{"compound": "amorphous Si78Ba11B6Al5 oxynitride with 41% N", "method": "ML-r²SCAN+rVV10", "remark": "a learned potential made the glass", "formation energy relative to the pure elements [eV per atom]": -2.16}
{"compound": "InₓAl₁₋ₓAs (x = 0.5)/Cd₀.₃₇₅Mg₀.₆₂₅S₀.₃₁₂₅Se₀.₆₈₇₅ interface, strained to InP (001)", "method": "ML-HSE06 with spin–orbit coupling", "remark": "this method failed a lab check", "conduction band step from In₀.₅Al₀.₅As to Cd₀.₃₇₅Mg₀.₆₂₅S₀.₃₁₂₅Se₀.₆₈₇₅ [eV]": -0.01}
{"compound": "amorphous Sn32Zr31Mg30Ga7 oxide", "method": "ML-r²SCAN+rVV10", "remark": "a learned potential made the glass", "dens. [g/cm³]": 5.32}
{"compound": "SnP₂S₆", "space_group": "R3", "system": "O at the S position", "method": "ML-hybrid DFT (HSE06)", "remark": "further charges may be stable", "ε(0/-) − Ev [eV]": 2.28}
{"compound": "platinum digermanide/aluminum nitride (10-10) Schottky junction", "method": "ML-DFT (r2SCAN)", "interfacial energy per unit area (γ_int) [J m-2]": 1.94}
{"compound": "erbium molybdenum carbide (Er₂Mo₂C₃)", "space_group": "C2/m", "method": "ML-DFT-PBEsol", "ρ(300 K) [micro-ohm cm]": 51}
{"compound": "V(110) on V2O5(001) (shcherbinaite structure)", "method": "ML-r²SCAN+rVV10 with HSE06 band edges", "electron Schottky barrier [eV]": 0.31}
{"compound": "MgZnIn4S8", "space_group": "R-3", "method": "ML-DFT (r2SCAN)", "bulk modulus B0 [GPa]": 78}
{"compound": "Na3SbS3", "space_group": "R3c", "method": "ML-DFT (r2SCAN)", "optical permittivity ε_opt": 4.65}
{"compound": "sodium zirconium bismuth oxide (Na₆Zr₃Bi₂O₁₂)", "space_group": "C2/m", "method": "ML-r²SCAN+rVV10", "hole effective mass [m_0]": 1.49}
{"compound": "Y₇ZnSn₂BiAs₂", "space_group": "Cm", "system": "As_Zn–Zn_As double antisite, charge: 0", "method": "ML-r²SCAN+rVV10", "ΔE for site exchange of a nearby atom pair [eV]": 1.05}
{"compound": "amorphous SiN₀.₇₈₆ (ρ = 2.821 g/cm³)", "method": "ML-DFT (r2SCAN)", "remark": "a learned potential made the glass", "static relative permittivity": 11.6}